## Cmcm ScSi(111) on F-43m BN(110)
ML-r2SCAN+rVV10 results
remark: this method failed a lab check
ideal work of separation (W_sep): 1.24 J/m^2